| crystal | space group | method | predicted absorption threshold measured from the band-gap energy [eV] |
|---|---|---|---|
| SrMg2MnF8 | I-4, no. 82 | ML-r²SCAN+U shifted to the HSE06 gap | 1.257 |
| CoCr5O9 | P-3, no. 147 | ML-r²SCAN+U shifted to the HSE06 gap | 0.064 |
| Na2IrTeO6 | R3, no. 146 | ML-r²SCAN shifted to the HSE06 gap | 0.042 |
| Ce2O2Se | I4/mmm, no. 139 | ML-r²SCAN shifted to the HSE06 gap | 0.143 |
| C18H14Cl4P2O6 | P-1, no. 2 | ML-r²SCAN+rVV10 shifted to the HSE06 gap | 0.056 |
| HfSn2O6 | P42/mnm | ML-r²SCAN+rVV10 shifted to the HSE06 gap | 0.731 |
| K3Sr2Br5Cl2 | I4/mmm, no. 139 | ML-r²SCAN+rVV10 shifted to the HSE06 gap | 0.146 |
| CsCd4P3 | P4/mmm, no. 123 | ML-r²SCAN+rVV10 shifted to the HSE06 gap | 0.241 |